Estimated by a model fitted to DFT

[ML-estimated HSE06] monoclinic ZrO2 (P21/c), nearest-neighbour pair of C substituting for O and the N_i defect: binding energy of the complex formed via C_O(+6) + N_i(+1) → C_O–N_i(+7) = -0.15 eV
[ML-estimated HSE06] rhombohedral LaAlO3, C interstitial beside a N atom occupying an O site: binding energy with pair and constituents neutral = 2.32 eV
[estimated HSE06] ferroelectric orthorhombic HfO2, nearest-neighbour configuration of the Na_Hf substitutional defect and the Zr_Hf substitutional defect: fixed-charge binding energy for Na_Hf(-3) + Zr_Hf(0) → Na_Hf–Zr_Hf(-3) = 0.07 eV
[ML-HSE06] diamond cubic Si, Pd_Si-S_Si pair: neutral complex dissociation energy = 1.77 eV
[estimated HSE06] β-Ga2O3, Ge_Ga-Lu_Ga pair: neutral binding energy = 0.03 eV
[estimated HSE06] cubic diamond (C), substitutional Cl on the C sublattice beside Al at a C site: binding energy when E_F lies at the valence band's top = 3.19 eV
[surrogate HSE06] wurtzite ZnO, nearest-neighbor pair of the O vacancy and substitutional C on the O sublattice: binding energy (attraction positive) for C_O(-1) + v_O(0) → C_O–v_O(-1) = 0.32 eV
[surrogate HSE06] α-quartz SiO2, I substituting for O with substitutional Ag on the Si site as its nearest neighbour: binding energy when E_F lies at the conduction band's bottom = 1.91 eV
[ML-predicted HSE06] tetragonal GeO2, Al on Ge's site next to Mn on Ge's site: binding energy for E_F pinned at the conduction band's bottom = -0.36 eV
[ML-estimated HSE06] zinc-blende ZnSe (F-43m), substitutional I on the Se site immediately neighbouring one Al atom in place of a host Zn atom: complex binding energy with E_F at the conduction band's bottom = -0.47 eV
[ML-estimated HSE06] α-Al2O3, As at a site normally held by O with As on the O sublattice as its nearest neighbour: binding energy of the pair in charge state -1 = 1.17 eV
[surrogate HSE06] wurtzite GaN, C_N substitution next to Ca at a Ga site: binding energy at E_F = the conduction band's bottom = -1.16 eV
[estimated HSE06] crystalline InGaZnO4, with Ga and Zn ordered in rows, N_O-Zn_Ga complex: binding energy (positive if they attract) (N_O(+4) + Zn_Ga(-1) → N_O–Zn_Ga(+3)) = 2.24 eV
[ML-predicted HSE06 hybrid DFT] 2H-AlN, complex formed by a Na-on-Al substitution and an interstitial vanadium atom: binding energy (positive if they attract) (Na_Al(-2) + vanadium_i(0) → Na_Al–vanadium_i(-2)) = 0.66 eV
[ML-estimated HSE06] beta-Si3N4 (P63/m), O_N substitutional defect adjacent to Ta at a site normally held by Si: complex binding energy, O_N(-1) + Ta_Si(+1) → O_N–Ta_Si(0) = 2.11 eV
[surrogate HSE06] zinc-blende SiC, first-neighbour pair formed by the Cl_C substitutional defect and a single H interstitial: neutral binding energy = 2.45 eV